compound  symmetry  system  method  remark  ionization energy [eV]
monoclinic Sc3HfSi4O13N  P21  (001) slab  ML-r2SCAN  -  6.87
tetragonal Ba7LiInSn9P18  I4/mcm  (001) slab  ML-r2SCAN  -  4.45
Ag2In2Te3S  C2  (101) surface  ML-r2SCAN  -  5.51
orthorhombic LuFeO3  Pnma  (120) slab  ML-r²SCAN+U  -  5.84
Be4GeN4  P-43m  (210) surface  ML-r2SCAN  -  5.38
monoclinic NaKSe2  P21/c  (001) slab  ML-r2SCAN  -  3.48
monoclinic HgZnO2  C2/m  (001) slab  ML-r²SCAN+rVV10  -  5.60
YIn3N4  Cm  (221) surface  ML-r2SCAN  -  4.56
trigonal Bi4As2S3  P-3m1  (0001) slab  ML-r²SCAN+D4  -  6.27
hexagonal ZnAlSi4N7  P63mc  (11-20) slab  ML-r2SCAN  -  5.98
monoclinic PaSiS4  C2/m  (001) slab  ML-r2SCAN  -  5.47
triclinic Tl2PtAs4Se8  P-1  (010) slab  ML-r²SCAN+rVV10  -  5.16
Mg3ZnTeSe3  P3m1  (10-10) surface  ML-r²SCAN+rVV10  -  5.85
Mg7Ga2O10  P-1  (-212) surface  ML-r²SCAN+U  -  5.68
tetragonal SnSi2O6  P4/nmm  (111) slab  ML-r2SCAN  -  7.64
HfMo2Se6  Cmcm  (001) surface  ML-r2SCAN  -  5.46
SrCaMnWO6  F-43m  (100) surface  ML-r2SCAN  -  3.31
orthorhombic SrGeSe2  Pmc21  (010) slab  ML-r²SCAN+rVV10  -  4.86
rhombohedral MgHBr  R-3m  (0001) slab  ML-r²SCAN+rVV10  -  7.06
Tl2NpCl4F2  C2/m  (20-1) surface  ML-r²SCAN+rVV10  -  6.34
trigonal Mg2CdI6  P-31m  (0001) slab  ML-r²SCAN+rVV10  -  6.65
Ba3MgSi2O8  C2/c  (310) surface  ML-r2SCAN  -  5.42
monoclinic Ni2HoTaO6  Pc  (100) slab  ML-r2SCAN  4f levels left out  5.74
tetragonal TmTi6SbMo6S16  I-4m2  (100) slab  ML-r²SCAN+rVV10  4f levels left out  4.57